Estimated by a model fitted to DFT

{"compound": "I4/mcm TiSb2 (101) covered by Fm-3m LaTe (100)", "method": "ML-estimated r2SCAN+rVV10", "work of separation [J m⁻²]": 1.2}
{"compound": "Pnma YCrO3 (100) covered by Fm-3m CaF2 (110)", "method": "ML-estimated r2SCAN+rVV10", "work of separation [J m⁻²]": 1.4}
{"compound": "Pnma ZrGe (001) covered by P6/mmm NbB2 (0001)", "method": "ML-estimated r2SCAN+rVV10", "work of separation [J m⁻²]": 4}
{"compound": "K (110) deposited on RuSi (110)", "method": "ML-estimated r2SCAN+rVV10", "remark": "this method has passed no lab check, and failed one on pairs that react", "work of separation [J m⁻²]": 1.1}
{"compound": "I4/mcm Zr2Si (101) covered by Im-3m Mo (110)", "method": "ML-estimated r2SCAN+rVV10", "work of separation [J m⁻²]": 4.4}
{"compound": "Pm-3m TmTl(110) on Pnma NiSi(001)", "method": "ML-estimated r2SCAN+rVV10", "work of separation [J m⁻²]": 2.6}
{"compound": "R-3m RbHoO2 (10-14) covered by I-42d CuInSe2 (101)", "method": "ML-estimated r2SCAN+rVV10", "work of separation [J m⁻²]": 0.5}
{"compound": "Pm-3m ZrRu(110) on P-62m TaN(10-10)", "method": "ML-estimated r2SCAN+rVV10", "work of separation [J m⁻²]": 4.1}